Provenance: each value below was estimated by a machine-learned model emulating the named method, and none was calculated or measured. Some random noise has been added.

Checked the ML-r2SCAN segregation energy (best interface site versus semiconductor bulk, negative values favour pile-up) for the Hf interstitial sitting between the amorphous Al0.5Ca0.5O0.91N0.23 film and the Si3Ge(001) surface (remark: an idealized interface; a learned potential made the glass) and got -3.2 eV.
According to ML-r2SCAN, the interface segregation energy (lowest-energy interface site minus semiconductor bulk site) for interstitial Cr in the interfacial region of V3Si/SiGe(001) (remark: an idealized interface) equals -2.9 eV.
We consider the Pd_i defect at the LaRh2/Ge(110) interface (remark: an idealized interface), for which the ML-r2SCAN interfacial dopant segregation energy is -1.9 eV.
With exchange and correlation described by ML-r2SCAN, the segregation energy (minimum dopant energy over interface sites minus its energy within the semiconductor) for the BaGe/Si(111) heterointerface hosting one S atom in place of a host Si atom (remark: an idealized interface) is -4.1 eV.
The segregation energy per atom (most stable interface position minus a position inside the semiconductor) for one Pd atom in an interstitial position at the plane of contact between Co and Si(001) (remark: an idealized interface), according to ML-r2SCAN, is -1.6 eV.
In ML-r2SCAN, the segregation energy (dopant energy at the best interface site minus that inside the semiconductor) associated with N occupying one Si site at the interface between Mo3Si and Si(111) (remark: an idealized interface) is -2.20 eV.
For reference, the ML-r2SCAN segregation energy (dopant energy at the best interface site minus that inside the semiconductor) for substitutional Te on the Si site at the boundary between Si(111) and a film of ScIr (relaxed from COD 1537629) (remark: an idealized interface) is -2.3 eV.
This section concerns the Zr interstitial at the interface that Si(111) forms with Mo3Ge (A15) (remark: an idealized interface), whose energy of segregation (dopant at the optimal interface site minus dopant in the semiconductor) in ML-r2SCAN is -3.8 eV.
Based on ML-r2SCAN, the interface segregation energy (referenced to the dopant inside the semiconductor, negative if the best interface site attracts it) for the Mo/Si(110) interface with one Sc atom in an interstitial position (remark: an idealized interface) is estimated at -2.4 eV.
The short answer is that the ML-r2SCAN interfacial segregation energy (energy at the preferred interface site, taking the semiconductor interior as zero) for substitutional N on the Si site at the boundary between Si(001) and a film of Sc (hcp) (remark: an idealized interface) is -3.5 eV.
